| compound | symmetry | functional | result |
|---|---|---|---|
| Sr2InMoO5N | Cmc2_1, #36 | ML-HSE06 | clamped-ion dielectric permittivity ε(∞) 3.75 |
| Ca5Ti2N6 | P-1 | ML-HSE06 | clamped-ion dielectric permittivity ε(∞) 5.32 |
| Cu2WO4 | R-3, #148 | ML-r2SCAN | ε_elec from r2SCAN 5.62 |
| Ag6HgAl6O13 | R-3 | ML-PBE0 | clamped-ion dielectric permittivity ε(∞) 4.54 |
| Sr9Nb2Co3AsO21 | P2_1, #4 | ML-r2SCAN+U and HSE06 | clamped-ion dielectric permittivity ε(∞) 4.37 |
| BiZnVO5 | P-3m1, #164 | ML-HSE06 | clamped-ion dielectric permittivity ε(∞) 4.42 |
| Zn3Al2As2Te3 | C2, #5 | ML-r2SCAN | ε_elec from r2SCAN 8.2 |
| Ba4AsPO | I4mm, #107 | ML-HSE06 | clamped-ion dielectric permittivity ε(∞) 6.97 |